| formula | symmetry | case | functional | remark | result |
|---|---|---|---|---|---|
| amorphous Nb₀.₈₂Bi₀.₁₈O₂.₃₂ | - | - | ML-r2SCAN+rVV10 | a learned potential made the glass | ΔE_f -2.65 eV/atom |
| LaCu₂Be₂C | I4/mmm, no. 139 | - | ML-DFT-r2SCAN | without LO-TO splitting | highest phonon wavenumber at q = 0 (without LO–TO splitting) 894 cm⁻¹ |
| Ta2Nb2PC3 | R-3m | - | ML-DFT-r2SCAN | - | plasma frequency 5.65 eV |
| NaMg₅CaScO₈ | P4/mmm, no. 123 | - | ML-r2SCAN+U | - | shear elastic modulus 111 GPa |
| SrNb₂V₃Ge₂O₁₅ | C2, no. 5 | - | ML-DFT-HSE06 | - | predicted electronic band gap 1.78 eV |
| Sn(100) on BaO-ended BaZrO3(001) (cubic perovskite structure) | - | - | ML-r2SCAN+rVV10 with HSE06 band edges | - | φ_Bn 1.33 eV |
| LiF3 | R-3m | - | ML-DFT-HSE06 | - | predicted electronic band gap 4.11 eV |
| V₂Hf₃P₄ | P3̄m1, no. 164 | v_V× center, in the vanadium-rich limit | ML-DFT-r2SCAN | - | defect formation enthalpy ΔH_f 1.66 eV |
| Ge₂TeS | R3m, no. 160 | Sᵢ center | ML-r2SCAN+rVV10 with HSE06 band edges | further charges may be stable | acceptor ionization energy (0/-) 0.10 eV |
| ScSbO4 | Pbcn | Cl on O's site, in the growth that favours it most | ML-r2SCAN with HSE06 band edges | further charges may be stable | formation energy with the Fermi level at midgap 1.62 eV |
| ScPdB | Pmmm, no. 47 | - | ML-DFT-r2SCAN | - | bulk modulus B_0 159 GPa |
| AgNbF₆ | R3̄, no. 148 | - | ML-DFT-r2SCAN | - | predicted electronic band gap 3.10 eV |